About these data: all values are estimated by a machine-learned model of the named method and are neither calculated nor measured. Some random noise has been added.

With the ML-predicted r2SCAN+rVV10 functional, the impurity-modified work of separation for the Cu(111)/YTaO4(010) (M′-fergusonite structure) interface after the addition of Mn at 0.55 monolayer coverage (remark: this method failed a lab check: a work of adhesion's change between two substrates) works out to 1.2 J/m².
ML-predicted r2SCAN | substitutional Sb sitting between the ScSi film and the Ge(110) surface (remark: an idealized interface) | segregation energy (best interface site versus semiconductor bulk, negative values favour pile-up) | -0.96 eV
Here the relaxed separation work (lower of the values for leaving the impurity on the film or on the substrate) for the Mo(110)/rock salt-type TaN(001) interface with an amount of C equivalent to 3/4 ML (remark: this method has passed no lab check, and failed one on pairs that react) is given by ML-predicted r2SCAN+rVV10 as 3.4 J/m².
For Pt(111)/ZrO2(001) (baddeleyite structure) with 6.5 Zr atoms per square nanometre between film and substrate (remark: not checked against measurements), ML-predicted r2SCAN gives the interfacial work of separation (both surfaces relaxed, impurity retained by the one that binds it more strongly) as about 2.0 J/m².
The predicted binding energy (cost of moving the two defects far apart, all species neutral) for Ge (Fd-3m) with a substitutional Ga atom sitting right next to a single Au interstitial, using ML-predicted HSE06, is 0.7 eV.
Here the incremental interstitial binding energy for an interstitial Ru atom trapped by the GaV cluster in Ge (Fd-3m) (remark: all defects neutral) is given by ML-predicted HSE06 as 4.05 eV.
At the ML-predicted r2SCAN level, the interface segregation energy (lowest-energy interface site minus semiconductor bulk site) for the Zr2Si (relaxed from COD 2310931)/Ge(111) interface with the Ti interstitial (remark: an idealized interface) is -3.0 eV.
Result for the nearest-neighbour configuration of F occupying one O site and Ag on the In sublattice in In2O3, ML-predicted HSE06 level, pair binding strength (energy by which the neutral pair lies below its separate neutral constituents): about 2.1 eV.
In the case of the Ta-on-Zr substitution in the first coordination shell of the S interstitial in Hf0.5Zr0.5O2 in hafnia's polar orthorhombic form, with Hf and Zr in alternate (001) planes (remark: all defects neutral), the pairwise binding energy from ML-predicted HSE06 is 3.7 eV.
The ML-predicted r2SCAN data give the work of separation after relaxation for the Sn(100)/rock salt-type VC(110) boundary decorated with H at a dose of 1.0e15 cm^-2 (remark: not checked against measurements) as about 0.5 J/m2.
The predicted relaxed separation work for SiO2(111) (α-cristobalite structure) covered first with F at a coverage of 1 ML and then with Ag(001) (remark: this method failed a lab check: a work of adhesion's change between two substrates), using ML-predicted r2SCAN+rVV10, is 0.9 J/m².
The pairing energy (isolated neutral defects minus neutral pair, positive if bound) that ML-predicted HSE06 assigns to the first-neighbour pair formed by Ru substituting for Ge and Cu on the Si sublattice in SiGe, ordered as zinc blende (the real alloy is random) is about 0.6 eV.
For the defect in Ge (Fd-3m) made by adding the Pt interstitial to the vacancy-centred Be2V cluster (remark: all defects neutral), the incremental interstitial binding energy at the ML-predicted HSE06 level of theory is 3.7 eV.
The best-site segregation energy for interstitial N at the interface of SrSi (relaxed from COD 1538529) on Ge(001) (remark: an idealized interface), according to ML-predicted r2SCAN, is -3.11 eV.
Within ML-predicted HSE06, the neutral-pair binding energy (positive when the pair is more stable than its separate neutral parts) for the nearest-neighbour configuration of one Nb atom adsorbed on the sheet and one Si atom in place of a host S atom in monolayer MoS2 comes to about 1.7 eV.
The value we adopt for the ML-predicted HSE06 pairwise binding energy of an added Cu atom on top of the layer adjacent to an extra Fe atom on the monolayer in monolayer WS2 (remark: all defects neutral) is 1.5 eV.
